Task: estimate the ML-DFT (r2SCAN) result for YAu [Pnma].
Answer: R_min at the reflectivity dip 38.1 %

Task: estimate the ML-r²SCAN+rVV10 result for TeCuSe3 [P21].
Answer: R_min at the reflectivity dip 35.5 %